## AgInTe$_2$(001)/SnS(100) interface
ML-r²SCAN+rVV10 results
remark: this method failed a lab check
work of interfacial separation: 0.22 J m⁻²

## AlSb$_{0.25}$As$_{0.75}$–Al$_{0.75}$In$_{0.25}$As heterointerface grown on InP(001)
ML-HSE06 + spin-orbit coupling results
remark: this method failed a lab check
valence band offset E$_v$(AlAs$_{0.75}$Sb$_{0.25}$) − E$_v$(In$_{0.25}$Al$_{0.75}$As): 0.17 eV

## V$_2$Ba$_3$Se$_3$O$_4$ (space group P6$_3$, #173)
ML-DFT-HSE06 results
predicted VBM–CBM gap: 1.60 eV

## P(010) on Si$_2$CN$_4$(100)
ML-r²SCAN+rVV10 with HSE06 band edges results
valence band offset E$_v$(P) − E$_v$(Si$_2$CN$_4$): 2.57 eV

## R-3m RbSmS2(0001) on I4/mmm Ba4Sb2O(001)
ML-r²SCAN+rVV10 with HSE06 band edges results
remark: 4f levels left out
valence band offset E$_v$(RbSmS$_2$) − E$_v$(Ba$_4$Sb$_2$O): 0.35 eV

## SnCdAg$_2$Se$_3$Te (space group Cm, #8), Se vacancy (VSe)
ML-DD-RSH-CAM results
remark: further charges may be stable
(0/-) CTL above the VBM: 0.83 eV

## melt-quenched amorphous Co$_{44}$H$_{32}$Si$_{24}$ (1.903 g/cc)
ML-r²SCAN+rVV10 results
remark: a learned potential made the glass
formation energy per atom: 0.05 eV per atom

## C$_6$H$_6$CuIN$_2$O (space group P2$_1$/c, #14)
ML-r²SCAN+rVV10 results
CBM effective mass: 5.1 m₀